A fitted model's guesses.

When Pb₃Cu₈ZnO₈ (P2) is calculated with ML-PBEsol+U, the electronic dielectric constant is 7.89.
When KRbTl₂O₂ (Pn3̄m) is calculated with ML-r²SCAN+rVV10, the predicted bandgap is 1.13 eV.
When CuGaGe2P4 (I-42m) is calculated with ML-DFT-r2SCAN, the ε_elec from r2SCAN is 13.5.
When the InAs₀.₇₅Sb₀.₂₅/In₀.₄₃₇₅Ga₀.₅₆₂₅As interface, pseudomorphic on InP(001) is calculated with ML-HSE06+SOC (remark: this method failed a lab check), the electron barrier from InAs₀.₇₅Sb₀.₂₅ into In₀.₄₃₇₅Ga₀.₅₆₂₅As is 0.11 eV.
We ran ML-DFT-r2SCAN on Rb₃ScIn₂O₆ (I4̄2m) and found that its electron band mass is 0.45 m_0.
When Y3GaTe2 (P1) is calculated with ML-r²SCAN+rVV10, the bulk elastic modulus is 61 GPa.
When a substitutional samarium impurity at the bismuth site in YBiAlTe₃ (P3̄m1) is calculated with ML-r²SCAN with HSE06 band edges (remark: further charges may be stable; 4f levels left out), the charge-state transition level (1+/0) referenced to the VBM is 0.10 eV.
When Zr₀.₆₃W₀.₁₅Al₀.₁₂Ti₀.₁ amorphous alloy is calculated with ML-DFT-r2SCAN (remark: a learned potential made the glass), the density (d) is 7.49 g/cc.
When Ni₃Ir₂P₂(101̄) (C2/m) is calculated with ML-DFT-r2SCAN, the work function φ is 4.94 eV.
When 1L molybdenum ditelluride covered by amorphous Al₀.₉Fe₀.₁O₁.₅ is calculated with ML-r²SCAN with hybrid band edges (remark: a learned potential made the glass; this method failed a lab check), the electron barrier from MoTe₂ into Al₀.₉Fe₀.₁O₁.₅ is 1.33 eV.
When MnPd₆Bi (Fm3̄m) is calculated with ML-DFT-r2SCAN, the shear modulus of elasticity is 47.9 GPa.
When Mn₃F₈·2H₂O (P1̄) is calculated with ML-r²SCAN+U and HSE06, the static dielectric constant ε_0 is 6.53.
When a-SiO₂/(Na,Dy)O_x/a-HfO₂ (Na:Dy = 75:25 in the interlayer) is calculated with ML-DFT-r2SCAN (remark: a learned potential made the glass; this method failed a lab check; the HfO2 is largely crystalline), the threshold voltage shift ΔV_th is -1.351 V.
We ran ML-HSE06+SOC on the Zn₀.₃₁₂₅Cd₀.₆₈₇₅Se/In₀.₇₅Al₀.₂₅As₀.₄₃₇₅Sb₀.₅₆₂₅ interface, pseudomorphic on In₀.₅₆₂₅Ga₀.₄₃₇₅P(110) (remark: this method failed a lab check) and found that its hole barrier from Zn₀.₃₁₂₅Cd₀.₆₈₇₅Se into In₀.₇₅Al₀.₂₅As₀.₄₃₇₅Sb₀.₅₆₂₅ is -1.53 eV.
When CuBS₂(101) [I4̄2d] covered by barium zincate (101̄0) [P3₁21] is calculated with ML-r²SCAN+rVV10 with HSE06 band edges, the hole barrier from BaZnO₂ into CuBS₂ is -1.41 eV.
When ZnFe₈Ni₃Pt₃(001) (Cm) is calculated with ML-DFT-r2SCAN, the surface formation energy is 1.84 J/m2.
We ran ML-HSE06+SOC on the In₀.₁₈₇₅Ga₀.₈₁₂₅Sb/CdS₀.₁₈₇₅Se₀.₈₁₂₅ interface, pseudomorphic on In₀.₂₅Al₀.₇₅Sb(001) (remark: this method failed a lab check) and found that its electron barrier from In₀.₁₈₇₅Ga₀.₈₁₂₅Sb into CdS₀.₁₈₇₅Se₀.₈₁₂₅ is -0.37 eV.
We ran ML-r²SCAN+rVV10 on a-Te₀.₆₁Ti₀.₃₁Zr₀.₀₈O₂ (remark: a learned potential made the glass) and found that its Young's modulus (Y) is 60 GPa.
When the VPS₃ bilayer is calculated with ML-r²SCAN+rVV10 (remark: this method failed a lab check), the interlayer separation energy is 0.264 J/m2.
We ran ML-DFT-r2SCAN on the Nb impurity in HCP Co at T = 750 K and found that its Gibbs energy of GB segregation is -0.48 eV.
We ran ML-DFT-r2SCAN on BeZnSnGeP₄ (I4̄) and found that its bulk elastic modulus is 81 GPa.
We ran ML-DFT-HSE06 on a-SiScTiOxNy (Si:Sc:Ti = 71:15:14, O:N = 95:5) (remark: a learned potential made the glass) and found that its predicted bandgap with tail states is 4.15 eV.
When Ag₃Ru₂Sb(SO₄)₆(111̄) (C2) is calculated with ML-r²SCAN+U+rVV10, the ionisation energy is 6.31 eV.
When CaFe₃O₅ (Cmcm) (T = 300 K) is calculated with ML-r²SCAN+U, the lattice thermal conductivity without isotope scattering is 5.9 W m-1 K-1.
When Sn3GeSe4 (P21212) is calculated with ML-r²SCAN+rVV10, the E_f is -0.38 eV atom⁻¹.
When NaC₆HO₄I₂·2H₂O(100) (P2₁/c) is calculated with ML-r²SCAN+rVV10, the surface formation energy is 0.19 J/m2.
We ran ML-r²SCAN with HSE06 band edges on interstitial C in Ca5H2Si2O8 (P21/c) (in the growth that favours it most) (remark: further charges may be stable) and found that its formation energy (E_F = E_g/2) is 4.46 eV.
When YMgFe₂O₆ (P1) is calculated with ML-r²SCAN+U and HSE06, the static dielectric constant ε_0 is 21.3.
When a-Te₀.₈₄Ba₀.₁₆O₁.₈₄ is calculated with ML-DFT-r2SCAN (remark: a learned potential made the glass), the DC dielectric constant is 20.9.
When a-La₀.₅Ti₀.₂₃Si₀.₁₇Al₀.₁O₁.₇ is calculated with ML-r²SCAN+rVV10 (remark: a learned potential made the glass), the Young's modulus (Y) is 87 GPa.
When YZnB₅O₁₀ (P1) is calculated with ML-DFT-r2SCAN, the predicted bandgap is 5.56 eV.
When Sr2YAgSe4 (P2/m) is calculated with ML-r²SCAN+rVV10 (remark: without LO-TO splitting), the top zone-centre optical mode is 199 cm⁻¹.